Within ML-r2SCAN+rVV10 with HSE06 band edges, Br_{S} in AgBiP₂S₆ (space group P1̄) (in the growth environment that most promotes this defect) (remark: further charges may be stable) is found to have a formation energy for EF in the middle of the band gap of 0.8 eV.

Within ML-r2SCAN+rVV10 with HSE06 band edges, Cr_{V} in αII-oxovanadium(V) phosphate (in the growth environment that most promotes this defect) (remark: further charges may be stable) is found to have a formation energy for EF in the middle of the band gap of 0.8 eV.

Co_{Pd} in MgO₆PdSm₂ (space group P2₁/c) was studied in an ML model of the study of a defect (r2SCAN, against HSE06's band edges) (remark: further charges may be stable), where its defect formation energy E_f (EF at midgap, most favorable chemical potentials) equals 0.4 eV.

P on S's site in CuHg2InS4 (space group I-42m) (in the growth that favours it most) was studied in ML-r2SCAN with HSE06 band edges (remark: further charges may be stable), where its formation energy for EF in the middle of the band gap equals 1.4 eV.

Nb_{W} in beta-tungstia (space group Pbcn) (in the growth environment that most promotes this defect) was studied in ML-r2SCAN with HSE06 band edges (remark: further charges may be stable), where its formation energy for EF in the middle of the band gap equals 1.4 eV.

Co_{Sc} in scandium sesquioxide (space group Ia3̄) (in the growth environment that most promotes this defect) was studied in ML-r2SCAN with HSE06 band edges (remark: further charges may be stable), where its formation energy for EF in the middle of the band gap equals 0.7 eV.

Ge_{Ga} in Ga₄O₈Ti (space group C2/m) (in the growth environment that most promotes this defect) was studied in ML-r2SCAN with HSE06 band edges (remark: further charges may be stable), where its formation energy for EF in the middle of the band gap equals -1.0 eV.

Within ML-r2SCAN with HSE06 band edges, Ge_{Ga} in AsCuGa₂Se₂ (space group I4̄m2) (in the growth environment that most promotes this defect) (remark: further charges may be stable) is found to have a formation energy for EF in the middle of the band gap of 0.6 eV.

Within ML-r2SCAN with HSE06 band edges, Cu_{Mg} in ordered Mg₀.₇₅Zn₀.₂₅O (space group Cm) (in the growth environment that most promotes this defect) (remark: further charges may be stable) is found to have a formation energy for EF in the middle of the band gap of 0.7 eV.

Within ML-r2SCAN+rVV10 with HSE06 band edges, V_{P} in Al₈As₈BGa₇P₈ (space group P1) (in the growth environment that most promotes this defect) (remark: further charges may be stable) is found to have a formation energy for EF in the middle of the band gap of 2.8 eV.

Within ML-r2SCAN+rVV10 with HSE06 band edges, interstitial Se in MgCdTeSe (space group P212121) (in the growth that favours it most) (remark: further charges may be stable) is found to have a formation energy for EF in the middle of the band gap of 1.7 eV.

Interstitial H in Cu3PS4 (space group Pmn21) (in the growth that favours it most) was studied in ML-r2SCAN with HSE06 band edges (remark: further charges may be stable), where its formation energy for EF in the middle of the band gap equals 1.9 eV.

Within ML-r2SCAN+rVV10 with HSE06 band edges, N_{S} in Cs₂Ge₂S₅ (space group C2/c) (in the growth environment that most promotes this defect) (remark: further charges may be stable) is found to have a formation energy for EF in the middle of the band gap of 2.6 eV.

P_{B} in B₂BaSe₄ (space group Cccm) (in the growth environment that most promotes this defect) was studied in ML-r2SCAN+rVV10 with HSE06 band edges (remark: further charges may be stable), where its formation energy for EF in the middle of the band gap equals 1.6 eV.

Within ML-r2SCAN with HSE06 band edges, Mg on P's site in CaIr2P2 (space group P3221) (in the growth that favours it most) (remark: further charges may be stable) is found to have a formation energy for EF in the middle of the band gap of 1.3 eV.

Interstitial F in Mg3Zn3Te4Se2 (space group P-4m2) was studied in an ML model of the study of a defect (r2SCAN, against HSE06's band edges) (remark: further charges may be stable), where its defect formation energy E_f (EF at midgap, most favorable chemical potentials) equals 0.9 eV.

Within ML-r2SCAN with HSE06 band edges, O_{F} in F₅SrY (space group C2/c) (in the growth environment that most promotes this defect) (remark: further charges may be stable) is found to have a formation energy for EF in the middle of the band gap of 0.9 eV.

Within an ML model of the study of a defect (r2SCAN, against HSE06's band edges), Naᵢ in ferroelectric orthorhombic hafnium(IV) oxide (remark: further charges may be stable) is found to have a defect formation energy E_f (EF at midgap, most favorable chemical potentials) of 2.4 eV.

Pd_{Al} in aluminium nitride (space group P6₃mc) (in the growth environment that most promotes this defect) was studied in ML-r2SCAN with HSE06 band edges (remark: further charges may be stable), where its formation energy for EF in the middle of the band gap equals 5.8 eV.

Hᵢ in C₆H₅N₅ (space group Cc) (in the growth environment that most promotes this defect) was studied in ML-r2SCAN with HSE06 band edges (remark: further charges may be stable), where its formation energy for EF in the middle of the band gap equals 1.4 eV.

Within ML-r2SCAN with HSE06 band edges, F_{O} in Bi₆HfO₁₆P₂ (space group C2) (in the growth environment that most promotes this defect) (remark: further charges may be stable) is found to have a formation energy for EF in the middle of the band gap of -0.2 eV.

Within ML-r2SCAN with HSE06 band edges, V_{Ca} in CaGe₂O₅ (space group Cmcm) (in the growth environment that most promotes this defect) (remark: further charges may be stable) is found to have a formation energy for EF in the middle of the band gap of 2.4 eV.

Within ML-r2SCAN+rVV10 with HSE06 band edges, C_{P} in BaP₃ (space group C2/m) (in the growth environment that most promotes this defect) (remark: further charges may be stable) is found to have a formation energy for EF in the middle of the band gap of 2.1 eV.

P_{S} in AgBi₂InS₅ (space group C2/m) (in the growth environment that most promotes this defect) was studied in ML-r2SCAN with HSE06 band edges (remark: further charges may be stable), where its formation energy for EF in the middle of the band gap equals 1.1 eV.